Output of a DFT surrogate for materials that may not exist (not first-principles results)

With ML-r2SCAN+rVV10, we obtain for amorphous Ta₀.₃₈Ni₀.₃₆H₀.₂₆ (mass density 1.773 g cm⁻³) (remark: a learned potential made the glass) a formation energy of -0.07 eV/atom.